## BaFeF$_5$ [P2$_1$/c, #14], Ba/Fe site exchange, charge: 0
ML-r²SCAN+U results
formation energy of a pair of neighbouring anti-site defects: 3.38 eV

## Ti3PN2 [P63/mmc], P and Ti on each other's sites, charge: 0
ML-DFT-r2SCAN results
formation energy of a pair of neighbouring anti-site defects: 5.64 eV

## LaAl$_2$Ge$_2$ [P-3m1, #164], Al/Ge site exchange, charge: 0
ML-DFT-r2SCAN results
formation energy of a pair of neighbouring anti-site defects: 1.55 eV

## Ta6Ge3N [R3], Ge and N on each other's sites, charge: 0
ML-DFT-r2SCAN results
formation energy of a pair of neighbouring anti-site defects: 3.24 eV

## PtCu$_5$ [Cm, #8], Cu/Pt site exchange, charge: 0
ML-DFT-r2SCAN results
formation energy of a pair of neighbouring anti-site defects: -0.05 eV

## OsIrSiP$_3$ [Pm, #6], Os/Si site exchange, charge: 0
ML-r²SCAN+rVV10 results
formation energy of a pair of neighbouring anti-site defects: 3.47 eV

## calcium metaantimonate [P-31m, #162], Ca/Sb site exchange, charge: 0
ML-DFT-r2SCAN results
formation energy of a pair of neighbouring anti-site defects: 6.52 eV

## PdSe [P42/mmc], Pd and Se on each other's sites, charge: 0
ML-DFT-r2SCAN results
formation energy of a pair of neighbouring anti-site defects: 2.93 eV

## IrGa2 [Fm-3m], Ir and Ga on each other's sites, charge: 0
ML-DFT-r2SCAN results
formation energy of a pair of neighbouring anti-site defects: 1.88 eV

## LaMnF6 [P-1], La and Mn on each other's sites, charge: 0
ML-r²SCAN+U results
formation energy of a pair of neighbouring anti-site defects: 2.63 eV

## LiNbO3-type manganese metastannate, Mn/Sn site exchange, charge: 0
ML-DFT-r2SCAN results
formation energy of a pair of neighbouring anti-site defects: 1.22 eV

## Sr$_3$Al$_4$ [Immm, #71], Sr/Al site exchange, charge: 0
ML-DFT-r2SCAN results
formation energy of a pair of neighbouring anti-site defects: 2.25 eV